According to ML-r²SCAN+rVV10, amorphous 25Al2O3-22.1In2O3-30.9SnO2-22.1ZnO (mol%) (remark: a learned potential made the glass) has a formation energy relative to the pure elements of -2.2 eV per atom.